Compound; Space group; Case; Functional; Remark; Result
interface of Zn₀.₈₁₂₅Cd₀.₁₈₇₅S₀.₁₂₅Te₀.₈₇₅ with Cd₀.₆₂₅Zn₀.₃₇₅Se, (001) orientation, at the in-plane lattice constant of ZnTe; -; -; ML-HSE06 with spin–orbit coupling; this method failed a lab check; conduction band lineup (Cd₀.₆₂₅Zn₀.₃₇₅Se measured from Zn₀.₈₁₂₅Cd₀.₁₈₇₅S₀.₁₂₅Te₀.₈₇₅) -0.85 eV
La₁₂Ni₇; Fmmm; -; ML-r²SCAN; -; bulk modulus B0 40.2 GPa
Ca₃O₂₀Sc₉; P1; Ca vacancy diffusion, ion charge: 2, path: the easiest; ML-r²SCAN+U on a learned potential's paths; -; barrier height for migration 1.36 eV
CdInPS; R3m; Sn_{In} center; an ML model of the study of a defect (r²SCAN+rVV10, against HSE06's band edges); further charges may be stable; ΔHf of the defect at EF = E_VBM + Eg/2 in its most favorable growth limit -0.18 eV
amorphous Nb64Co29Ge7 oxide; -; -; ML-r²SCAN; a learned potential made the glass; DC dielectric constant 19.4
B₂CsInN₂; P6̄m2; V_{N}× center, N-rich chemical potentials; ML-r²SCAN; -; formation energy 6.52 eV
interface of La₀.₅Bi₀.₅InO₃ with BaTiO₃, (001) orientation, at the in-plane lattice constant of LaScO₃; -; -; an ML model of a dielectric-dependent hybrid with spin–orbit coupling; this method failed a lab check; valence band lineup (La₀.₅Bi₀.₅InO₃ measured from BaTiO₃) 0.41 eV
B₂O₆S; C2; -; ML-r²SCAN+rVV10; -; bulk modulus B0 55 GPa
Mg₇P₃Sr₂Zn; I4̄m2; V_{Zn}× center, Zn-rich chemical potentials; ML-r²SCAN; -; formation energy 1.03 eV
Co₈La₈Mn₇Pd; F222; -; ML-r²SCAN; -; bulk modulus B0 65 GPa
(100) LiS₄ScSi surface; P4/nbm; -; ML-r²SCAN+rVV10; -; surface formation energy 0.44 J m-2
TiCuGe4; I4/mcm; -; ML-r²SCAN; -; predicted E_gap 0.00 eV
(100) Au₃FeSc₄ surface; P4/mmm; -; ML-r²SCAN; -; work function φ 3.75 eV
amorphous Sn7Sb5Ge3Se85; -; -; ML-r²SCAN; a learned potential made the glass; DC dielectric constant 11.0
Al₅Sb₃Te₃; P222₁; -; ML-r²SCAN+rVV10; -; effective hole mass 0.64 mₑ
(303̄1) Br₃KMg surface; P6₃/mmc; -; ML-r²SCAN+rVV10; -; surface formation energy 0.24 J m-2
(112) AgAlCdS₃ surface; Cm; -; ML-r²SCAN; -; surface formation energy 0.45 J m-2
Bi₆Pd₅Ru₅Sb₄Ti₄Zr₆; P1; -; ML-r²SCAN; without LO-TO splitting; maximum zone-center phonon frequency (no LO-TO splitting) 256 cm-1
amorphous molybdenum-bismuth-nitrogen (61 at.% Mo, 33 at.% Bi and 6 at.% N); -; -; ML-r²SCAN; "a learned potential made the glass; the modulus is about 15% above a fully relaxed glass's"; Young modulus 70 GPa
Ag(001) deposited on rhenium diboride-structured ReB₂(112̄0); -; -; ML-r²SCAN+rVV10; this method failed a lab check; ideal work of separation 2.79 J m-2
amorphous gallium-germanium-arsenic-tellurium (6 at.% Ga, 16 at.% Ge, 18 at.% As and 60 at.% Te); -; -; an ML model of a learned potential; -; density 5.25 g/cm^3
Ca₉F₂Ga₂Sc₂Zn₉; R3̄m; -; ML-r²SCAN; -; E_form -0.78 eV/atom
ZnMnF5; C2/c; -; ML-HSE06; -; predicted E_gap 3.77 eV
LaGaO3/PbTi0.75Ge0.25O3 on BiGaO3(001); -; -; an ML model of a dielectric-dependent hybrid with spin–orbit coupling; this method failed a lab check; conduction band lineup (PbTi₀.₇₅Ge₀.₂₅O₃ measured from LaGaO₃) -2.08 eV
SrWN3; C2/m; (001) surface; ML-r²SCAN; -; IP 2.93 eV
monolayer ZrSe₃/NbN(100); -; -; ML-r²SCAN+rVV10 with HSE06 band edges; this method failed a lab check; barrier height ΦBn 0.30 eV
In-doped hcp-Co at 650 K; -; -; ML-r²SCAN; -; segregation free energy at grain boundaries (ΔF_seg) -0.59 eV
FeTe2; Pnnm; As on Te's site, in the growth that favours it most; ML-r²SCAN with HSE06 band edges; further charges may be stable; midgap formation energy 0.28 eV
CdCs₄Hg₃Lu₄Te₁₂; C2/c; -; ML-r²SCAN+rVV10; -; shear modulus 14.5 GPa
Ag₄₈AlP₁₅; Cm; -; ML-r²SCAN; -; shear modulus 21.1 GPa
Ca2Co14SnPt4; R-3m; -; ML-r²SCAN; -; plasma frequency ωp 3.49 eV
Pd₂W₄Zn; R3̄m; -; ML-r²SCAN; -; plasma frequency ωp 4.65 eV